Estimated by a model fitted to DFT

crystal	functional	remark	result
Cmcm BaZnOS(110) on R-3 CrGeTe3(0001)	ML-r2SCAN+rVV10	-	work of separation (WoS) 0.5 J m⁻²
TiAl(101) on B-ended HfB2(0001) (aluminium diboride structure)	ML-r2SCAN+rVV10	this method has passed no lab check, and failed one on pairs that react	interfacial cleavage energy 5.35 J m⁻²
film of Y2C(10-14) (R-3m) on K2S(110) (Fm-3m)	ML-r2SCAN+rVV10	this method failed a lab check: work of separation	work of separation (WoS) 0.76 J m⁻²
film of Fe2B(211) (I4/mcm) on TbMg(110) (Pm-3m)	ML-r2SCAN+rVV10	-	work of separation (WoS) 2.78 J m⁻²
Pm-3n Nb3Au(100) on C2/m Hf2Te(001)	ML-r2SCAN+rVV10	-	work of separation (WoS) 2.16 J m⁻²
film of TaB(010) (Cmcm) on HoHg(100) (Pm-3m)	ML-r2SCAN+rVV10	-	work of separation (WoS) 3.81 J m⁻²
Zn(0001) on Y-ended YB2(0001) (aluminium diboride structure)	ML-r2SCAN+rVV10	this method has passed no lab check, and failed one on pairs that react	interfacial cleavage energy 1.98 J m⁻²
film of Au(110) (Fm-3m) on Nb5Te4(110) (I4/m)	ML-r2SCAN+rVV10	-	work of separation (WoS) 1.33 J m⁻²
film of Co(0001) (P6_3/mmc) on InBi(001) (P4/nmm)	ML-r2SCAN+rVV10	-	work of separation (WoS) 1.28 J m⁻²
film of RbSmS2(0001) (R-3m) on La2O2S(0001) (P-3m1)	ML-r2SCAN+rVV10	-	work of separation (WoS) 0.22 J m⁻²
P-43n Ag3PO4(100) on I41/amd TiO2(112)	ML-r2SCAN+rVV10	-	work of separation (WoS) 0.86 J m⁻²
Fm-3m Au(111) on R-3m Sr3V2O8(0001)	ML-r2SCAN+rVV10	this method failed a lab check: work of separation	work of separation (WoS) 0.57 J m⁻²